Estimated by a model fitted to DFT

Calculations on Cmcm YGe(111) on I4/mmm In(001) with ML-predicted r²SCAN+rVV10 yield an interface separation energy of 1.3 J/m^2.

With ML-predicted r²SCAN+rVV10, we obtain for Lu (0001) (P63/mmc) on top of CuSe2 (001) (Pnnm) an interface separation energy of 4.2 J/m^2.

Calculations on CdCN2 (01-12) (R-3m) on top of Ag4SiO4 (111) (P42/n) with ML-predicted r²SCAN+rVV10 yield an interface separation energy of 0.9 J/m^2.

With ML-predicted r²SCAN+rVV10, we obtain for the Na (110)–ZnF2 (100) (rutile type) interface (remark: this method has passed no lab check, and failed one on pairs that react) a work of interfacial separation per unit area of 1.1 J/m^2.

With ML-predicted r²SCAN+rVV10, we obtain for YSe (100) (Fm-3m) on top of Ir (111) (Fm-3m) an interface separation energy of 3.1 J/m^2.

Calculations on R32 Ni3Se2(10-11) on Immm V3B4(110) with ML-predicted r²SCAN+rVV10 yield an interface separation energy of 2.5 J/m^2.

Calculations on YbSi2 (11-20) (P6/mmm) on top of SrZrO3 (100) (Pm-3m) with ML-predicted r²SCAN+rVV10 (remark: this method failed a lab check: work of separation) yield an interface separation energy of 1.4 J/m^2.

Calculations on VN (100) (Fm-3m) on top of Zr2Ni (211) (I4/mcm) with ML-predicted r²SCAN+rVV10 yield an interface separation energy of 3.5 J/m^2.

Calculations on Ag (100) (Fm-3m) on top of LaMg (110) (Pm-3m) with ML-predicted r²SCAN+rVV10 yield an interface separation energy of 2 J/m^2.

With ML-predicted r²SCAN+rVV10, we obtain for Nb3Pt (100) (Pm-3n) on top of Ca3VN3 (100) (Cmcm) (remark: this method failed a lab check: work of separation) an interface separation energy of 1.8 J/m^2.

Calculations on P6/mmm SrAg5(0001) on P63/mmc Nb2AlC(0001) with ML-predicted r²SCAN+rVV10 yield an interface separation energy of 3.1 J/m^2.

With ML-predicted r²SCAN+rVV10, we obtain for Cu (110) (Fm-3m) on top of ThS2 (001) (Pnma) (remark: this method failed a lab check: work of separation) an interface separation energy of 1.6 J/m^2.

Calculations on Sc(0001) on HfN(110) (rock salt structure) with ML-predicted r²SCAN+rVV10 (remark: this method has passed no lab check, and failed one on pairs that react) yield a work of interfacial separation per unit area of 3.9 J/m^2.

Calculations on PtTe (0001) (R-3m) on top of MgBr2 (0001) (P-3m1) with ML-predicted r²SCAN+rVV10 (remark: this method failed a lab check: work of separation) yield an interface separation energy of 0.2 J/m^2.

With ML-predicted r²SCAN+rVV10, we obtain for YSi2 (001) (I41/amd) on top of SrF2 (110) (Fm-3m) (remark: this method failed a lab check: work of separation) an interface separation energy of 0.5 J/m^2.

Calculations on R-3m Ti5Al2C3(0001) on R-3m MgB9N(0001) with ML-predicted r²SCAN+rVV10 (remark: this method failed a lab check: work of separation) yield an interface separation energy of 3.5 J/m^2.